- orthorhombic tellurium(IV) oxide (TeO2) (Pmc21), (010) surface, from the bulk band edges: ML-r²SCAN+rVV10 ionization potential 7.40 eV